Estimated by a model fitted to DFT

Q: What does estimated r2SCAN give for Si-site I with an adjacent Si vacancy in charge state 0 in SiC in P63mc (4H)?
A: The migration energy is 4.52 eV.